Estimated by a model fitted to DFT

Mn_i^+2 in germanium was studied in ML-predicted HSE06, where its migration barrier equals 0.53 eV.
Within ML-predicted HSE06, Ga-site Mo with an adjacent Ga vacancy carrying total charge 0 in GaN (P63mc) (wurtzite) is found to have a kinetic barrier to long-range diffusion of 2.91 eV.
Within surrogate r2SCAN, Cu_N bound to a nearest-neighbour N vacancy in TaN (WC-type) is found to have a hopping barrier for long-range diffusion of 4.19 eV.
N in interstitial configuration in the -3 charge state in MgO (rock-salt) was studied in estimated r2SCAN, where its rate-limiting migration barrier equals 2 eV.
Hf(i), q = +2 in zinc-blende GaSb was studied in ML-r2SCAN, where its diffusion barrier equals 1.49 eV.
Within estimated HSE06, N on the O site paired with a O vacancy [-1] in wurtzite ZnO is found to have a migration energy of 2.79 eV.
Within surrogate HSE06, interstitial O atoms with charge -2 in zinc-blende InP is found to have a long-range migration barrier of 1.89 eV.
Vacancy-assisted Fe on C sites (with V_C) [0] in 4H-SiC was studied in surrogate HSE06, where its migration enthalpy equals 4.63 eV.
Within ML-r2SCAN, vacancy-mediated F diffusion in TiO2 (P42/mnm) (rutile, on O's site, paired with a vacancy of O, charge +3) is found to have a migration barrier of 1.03 eV.
Palladium migration by the interstitial mechanism in ZrO2 (P42/nmc) (tetragonal, charge +1) was studied in surrogate r2SCAN, where its migration enthalpy equals 1.75 eV.
Interstitially diffusing N in charge state +1 in zinc-blende AlAs was studied in ML-r2SCAN, where its rate-limiting migration barrier equals 1.71 eV.
Within surrogate r2SCAN, mobile interstitial B [+3] in Si (diamond-cubic) is found to have a diffusion barrier of 0.39 eV.
Within ML-HSE06, migration of interstitial Sb in LiTaO3 (R3c) (rhombohedral, charge -1) is found to have a rate-limiting migration barrier of 0.74 eV.
Within ML-estimated HSE06, Sn in interstitial configuration with charge 0 in β-Ga2O3 is found to have a migration enthalpy of 0.59 eV.
Within ML-predicted r2SCAN, Ni(Si) diffusing via V(Si) in C54 TiSi2 is found to have an activation energy for migration of 1.11 eV.
As atom at an interstitial site in charge state +3 in orthorhombic YF3 was studied in estimated r2SCAN, where its hopping barrier for long-range diffusion equals 1.72 eV.
Sr interstitial, q = +2 in zinc-blende GaP was studied in ML-estimated r2SCAN, where its migration energy equals 1.44 eV.
Within ML-predicted r2SCAN, Au hopping via vacancies in TiC (Fm-3m) (rock-salt, on Ti's site, paired with a vacancy of Ti) is found to have a diffusion barrier of 5.22 eV.
Within ML-predicted r2SCAN, the 0 state of Ge interstitial in ZnTe (zinc-blende) is found to have a rate-limiting migration barrier of 0.59 eV.
Vacancy-assisted Be on Ni sites (with V_Ni) in fcc Ni was studied in estimated r2SCAN, where its activation energy for migration equals 1.02 eV.
Within ML-predicted HSE06, I(i) [-1] in SrTiO3 (tetragonal) is found to have a rate-limiting migration barrier of 1.42 eV.
Within ML-predicted r2SCAN, mobile interstitial P, q = -1 in GeO2 (rutile) is found to have a migration barrier of 1.56 eV.
Within estimated r2SCAN, interstitial Pd with charge +2 in rhombohedral LaAlO3 is found to have an activation energy for migration of 2.33 eV.
Within surrogate HSE06, vacancy-mediated Cl diffusion in Si2N2O (Cmc21) (orthorhombic, on N's site, paired with a vacancy of N, charge +3) is found to have a migration barrier of 4.69 eV.